Surrogate-model predictions for materials that may not exist (not first-principles results)

At the ML-r2SCAN+rVV10 level, amorphous 53.8P<sub>2</sub>O<sub>5</sub>-46.2SiO<sub>2</sub> (mol%) (remark: a learned potential made the glass) shows a per-atom formation energy of -2.4 eV atom⁻¹.
At the ML-r2SCAN+rVV10 level, amorphous 71.8SiO<sub>2</sub>-22.4P<sub>2</sub>O<sub>5</sub>-5.8Al<sub>2</sub>O<sub>3</sub> (mol%) (remark: a learned potential made the glass) shows a per-atom formation energy of -2.7 eV atom⁻¹.
According to ML-r2SCAN+rVV10, amorphous 92Al<sub>2</sub>O<sub>3</sub>-8Nb<sub>2</sub>O<sub>5</sub> (mol%) (remark: a learned potential made the glass) has a per-atom formation energy of -3.2 eV atom⁻¹.
At the ML-r2SCAN+rVV10 level, amorphous 44Ga<sub>2</sub>O<sub>3</sub>-39.4Al<sub>2</sub>O<sub>3</sub>-16.5GeO<sub>2</sub> (mol%) (remark: a learned potential made the glass) shows a per-atom formation energy of -2.5 eV atom⁻¹.
At the ML-r2SCAN+rVV10 level, amorphous Al<sub>0.67</sub>K<sub>0.15</sub>Sr<sub>0.13</sub>Ca<sub>0.05</sub>O<sub>1.168</sub>N<sub>0.061</sub> (remark: a learned potential made the glass) shows a per-atom formation energy of -3.0 eV atom⁻¹.
According to ML-r2SCAN+rVV10, amorphous As<sub>32</sub>Ge<sub>12</sub>Sc<sub>24</sub>Se<sub>32</sub> (remark: a learned potential made the glass) has a per-atom formation energy of -0.8 eV atom⁻¹.
According to ML-r2SCAN+rVV10, amorphous Ge<sub>13</sub>S<sub>80</sub>Se<sub>7</sub> (remark: a learned potential made the glass) has a per-atom formation energy of 0.0 eV atom⁻¹.
At the ML-r2SCAN+rVV10 level, amorphous W29B25H27Si19 at 1.896 g/cm³ (remark: a learned potential made the glass) shows a per-atom formation energy of 0.2 eV atom⁻¹.
According to ML-r2SCAN+rVV10, amorphous 48.3HfO<sub>2</sub>-39.3TiO<sub>2</sub>-12.4Al<sub>2</sub>O<sub>3</sub> (mol%) (remark: a learned potential made the glass) has a per-atom formation energy of -3.5 eV atom⁻¹.
At the ML-r2SCAN+rVV10 level, amorphous Al<sub>35</sub>Sb<sub>20</sub>Se<sub>45</sub> (remark: a learned potential made the glass) shows a per-atom formation energy of -0.7 eV atom⁻¹.
At the ML-r2SCAN+rVV10 level, amorphous Sb<sub>25</sub>As<sub>16</sub>Te<sub>47</sub>S<sub>12</sub> (remark: a learned potential made the glass) shows a per-atom formation energy of 0.0 eV atom⁻¹.
According to ML-r2SCAN+rVV10, amorphous 72.4ZrO<sub>2</sub>-19.5BaO-8.1Nb<sub>2</sub>O<sub>5</sub> (mol%) (remark: a learned potential made the glass) has a per-atom formation energy of -3.5 eV atom⁻¹.
At the ML-r2SCAN+rVV10 level, amorphous 31.2La<sub>2</sub>O<sub>3</sub>-61.1TiO<sub>2</sub>-7.6P<sub>2</sub>O<sub>5</sub> (mol%) (remark: a learned potential made the glass) shows a per-atom formation energy of -3.5 eV atom⁻¹.
According to ML-r2SCAN+rVV10, amorphous 68.5WO<sub>3</sub>-10.5B<sub>2</sub>O<sub>3</sub>-21ZnO (mol%) (remark: a learned potential made the glass) has a per-atom formation energy of -2.2 eV atom⁻¹.
According to ML-r²SCAN, amorphous Co67B21Si12 (remark: a learned potential made the glass) has a per-atom formation energy of -0.1 eV atom⁻¹.
According to ML-r2SCAN+rVV10, amorphous Si<sub>0.77</sub>La<sub>0.23</sub>O<sub>0.241</sub>N<sub>1.096</sub> (remark: a learned potential made the glass) has a per-atom formation energy of -1.6 eV atom⁻¹.
At the ML-r2SCAN+rVV10 level, amorphous Si69Al31 oxynitride with 34% N (remark: a learned potential made the glass) shows a per-atom formation energy of -2.3 eV atom⁻¹.
At the ML-r2SCAN+rVV10 level, amorphous Sn77B17Ba6 oxynitride with 50% N (remark: a learned potential made the glass) shows a per-atom formation energy of -1.0 eV atom⁻¹.
At the ML-r2SCAN+rVV10 level, amorphous 47.3Ta<sub>2</sub>O<sub>5</sub>-45SiO<sub>2</sub>-7.8B<sub>2</sub>O<sub>3</sub> (mol%) (remark: a learned potential made the glass) shows a per-atom formation energy of -2.9 eV atom⁻¹.
At the ML-r2SCAN+rVV10 level, amorphous Al<sub>0.72</sub>Ba<sub>0.28</sub>O<sub>1.203</sub>N<sub>0.105</sub> (remark: a learned potential made the glass) shows a per-atom formation energy of -3.1 eV atom⁻¹.
At the ML-r2SCAN+rVV10 level, amorphous Nb<sub>63</sub>C<sub>19</sub>N<sub>18</sub> (mass density 2.483 g cm⁻³) (remark: a learned potential made the glass) shows a per-atom formation energy of -0.4 eV atom⁻¹.
At the ML-r2SCAN+rVV10 level, amorphous 50.4Ta<sub>2</sub>O<sub>5</sub>-34.6HfO<sub>2</sub>-15SiO<sub>2</sub> (mol%) (remark: a learned potential made the glass) shows a per-atom formation energy of -3.2 eV atom⁻¹.
At the ML-r²SCAN level, amorphous Ca67Ti17Cu16 (remark: a learned potential made the glass) shows a per-atom formation energy of 0.1 eV atom⁻¹.
At the ML-r²SCAN level, amorphous Fe<sub>57</sub>P<sub>43</sub> (remark: a learned potential made the glass) shows a per-atom formation energy of -0.2 eV atom⁻¹.